Estimates, from a fitted model

# ML-estimated forbidden gap [eV]; ML-estimated enthalpy of formation [eV per atom]
cubic BaCr2Se4 [Fd-3m, No. 227]: 1.10 -1.17
Sm3BS2.88Se0.12O3: 2.48 -2.87
CsMg4In5S12: 2.91 -1.17
Tb5O4(SO3)2Br3: 4.28 -2.92
Cu0.85Ag0.15HgInTe3: 0.61 -0.26
Cd0.2In2.36Al0.04Ag0.4Te4: 0.74 -0.39
YSe4Sb2Br: 1.21 -0.89
As0.15P0.85 [Cmce]: 0.19 -0.03